# Approximate values from a learned model for known or invented materials (not simulated directly)

| Formula | Symmetry | Theory | Remark | Result |
|---|---|---|---|---|
| orthorhombic La2IrGa | Amm2 | ML-r2SCAN meta-GGA | - | bulk elastic modulus 66 GPa |
| non-crystalline iron-tantalum-boron (49 at.% Fe, 8 at.% Ta and 43 at.% B) | - | ML-r2SCAN meta-GGA | a learned potential made the glass; the modulus is about 15% above a fully relaxed glass's | Young's modulus 231 GPa |